Estimates for ideal, clean interfaces

With surrogate r2SCAN+rVV10, we obtain for CsICl$_{2}$(10$\bar{1}$1) covered by Ta(110) (remark: this method failed a lab check: work of separation) an ideal work of separation of 2.3 J/m².
Calculations on Os(0001) on top of N-terminated Ti$_{3}$AlN(001) (antiperovskite type) with surrogate r2SCAN+rVV10 (remark: this method has passed no lab check, and failed one on pairs that react) yield an ideal work of separation of 4.5 J/m².
With surrogate r2SCAN+rVV10, we obtain for Pm-3m ScRh3(110) on Pnma SrTa2O6(100) (remark: this method failed a lab check: work of separation) an ideal work of separation of 1.8 J/m².
Calculations on BaAgSb(0001) covered by K$_{2}$SiF$_{6}$(111) with surrogate r2SCAN+rVV10 yield an ideal work of separation of 0.4 J/m².
Calculations on TiAl$_{3}$(112) covered by LaCd(100) with surrogate r2SCAN+rVV10 yield an ideal work of separation of 2.1 J/m².
With surrogate r2SCAN+rVV10, we obtain for Ir(001) on top of CaF$_{2}$(110) (fluorite type) (remark: this method failed a lab check: a work of adhesion's change between two substrates) an ideal work of separation of 0.6 J/m².
Calculations on SiC$_{2}$N$_{4}$(110) covered by CuGaS$_{2}$(110) with surrogate r2SCAN+rVV10 yield an ideal work of separation of 0.3 J/m².
Calculations on La$_{2}$Hf$_{2}$O$_{7}$(110) covered by Pd$_{3}$B(001) with surrogate r2SCAN+rVV10 (remark: this method failed a lab check: work of separation) yield an ideal work of separation of 1.1 J/m².
Calculations on Al$_{2}$TiO$_{5}$(010) covered by SrTl(110) with surrogate r2SCAN+rVV10 (remark: this method failed a lab check: work of separation) yield an ideal work of separation of 1.1 J/m².
Calculations on I4/mmm MoSi2(101) on P3121 BaZnO2(10-10) with surrogate r2SCAN+rVV10 (remark: this method failed a lab check: work of separation) yield an ideal work of separation of 2.3 J/m².
With surrogate r2SCAN+rVV10, we obtain for SnNb$_{2}$O$_{6}$(100) covered by Nb$_{5}$Te$_{4}$(110) (remark: this method failed a lab check: work of separation) an ideal work of separation of 0.5 J/m².
Calculations on P-6m2 WC(10-10) on P42/mnm SnO2(101) with surrogate r2SCAN+rVV10 (remark: this method failed a lab check: work of separation) yield an ideal work of separation of 2.1 J/m².
Calculations on YCuS$_{2}$(100) covered by ThRh$_{3}$(100) with surrogate r2SCAN+rVV10 (remark: this method failed a lab check: work of separation) yield an ideal work of separation of 2.6 J/m².
Calculations on Im-3m V(111) on Pnma LaGaO3(110) with surrogate r2SCAN+rVV10 (remark: this method failed a lab check: work of separation) yield an ideal work of separation of 2.5 J/m².
With surrogate r2SCAN+rVV10, we obtain for P63/mmc CuS(0001) on Pnma PbCl2(001) (remark: this method failed a lab check: work of separation) an ideal work of separation of 0.4 J/m².
With surrogate r2SCAN+rVV10, we obtain for NiGe(001) covered by Nb$_{3}$Te(100) an ideal work of separation of 3.4 J/m².